# Neural-network predictions for materials that may not exist

[ML-r2SCAN+rVV10 with HSE06 band edges] P312 SrGeTeO6(0001) contacted by Fm-3m PtIn2(111) (remark: this method failed a lab check): n-type barrier height = 1.19 eV
[ML-r2SCAN] Mg3HgSe4 (I-42m): optical dielectric constant calculated with r2SCAN = 5.24
[ML-r2SCAN+rVV10] amorphous Sn0.58Ga0.27Zr0.15Ox (remark: a learned potential made the glass): energy of formation from the elements = -2.09 eV per atom
[ML-r2SCAN with HSE06 band edges] rhombohedral Ba2AlNbS6 (R-3m, rhombohedral), Cl substitutional on S (ClS) (remark: further charges may be stable): ε(+1/0) − Ev = 0.90 eV
[ML-HSE06] orthorhombic Cs2AgVSe4 (Fddd, orthorhombic): estimated band gap = 1.99 eV
[ML-r2SCAN+rVV10 with HSE06 band edges] P-6m2 InSe(0001) contacted by P63/mmc NiAs(10-10) (remark: this method failed a lab check): n-type barrier height = 0.24 eV
[ML-r2SCAN] rhombohedral Mg9AlAg11Au6 (R3m, rhombohedral), paired Ag-on-Au and Au-on-Ag antisites, charge: 0: E_f (close antisite pair) = -0.13 eV
[ML-HSE06] monoclinic GdYScBO6(51-2) surface (Cm, monoclinic), from the bulk band edges: IP = 7.20 eV
[ML-r2SCAN] largely disordered BaW/ZrO2 (remark: a learned potential made the glass; this method failed a lab check): EWF = 3.47 eV
[ML-HSE06 with spin–orbit coupling] Zn0.4375Cd0.5625Se/Al0.0625Ga0.9375As0.75Sb0.25 on InP(001) (remark: this method failed a lab check): ΔEv (Zn0.4375Cd0.5625Se relative to Al0.0625Ga0.9375As0.75Sb0.25) = -1.13 eV
[ML-r2SCAN+rVV10] CuAu(101) on top of NbC(110) (rock salt structure) (remark: this method failed a lab check): work of separation (WoS) = 3.00 J m⁻²
[ML-GW (G0W0 from r2SCAN)] tetragonal MgY2Se4 (I-42d, tetragonal): estimated band gap = 3.14 eV
[ML-r2SCAN+rVV10] Fm-3m Pd(111) on a P-4m2 HgCdTe2(112) [zincblende (110)] substrate (remark: this method failed a lab check): work of interfacial separation = 1.92 J m⁻²
[ML-r2SCAN+U] monoclinic CoMoF5 (C2/c, monoclinic) (remark: without LO-TO splitting): maximum zone-center phonon frequency (no LO-TO splitting) = 605 cm^-1
[ML-r2SCAN] BaY2F8 (C2/m): bulk modulus B = 88 GPa
[ML-r2SCAN] Rb4CeErCdS6 (P-1): G = 18.7 GPa